Predictions of a model fitted to DFT for materials that may not exist (not calculations).

a-Zr$_{16.5}$Al$_{15.8}$W$_{2.8}$O$_{65}$ by ML-r2SCAN+rVV10 (remark: a learned potential made the glass) => elastic modulus 132 GPa
AlInN$_{2}$ (space group I-42d, No. 122), substitutional tin impurity at the indium site (Sn$_{\mathrm{In}}$) by ML-r2SCAN with HSE06 band edges (remark: further charges may be stable) => charge-state transition level (0/+1) referenced to the VBM 2.56 eV